## F-43m LiZnN(100) on I4/mmm Na2HgO2(001), fit 2
ML-r2SCAN+rVV10 with HSE06 band edges results
valence band discontinuity ΔEv (positive if higher in LiZnN): 2.2 eV

## Pm-3m Ca3BiN(110) on F-43m GaN(110)
ML-r2SCAN+rVV10 with HSE06 band edges results
valence band discontinuity ΔEv (positive if higher in Ca3BiN): 2.7 eV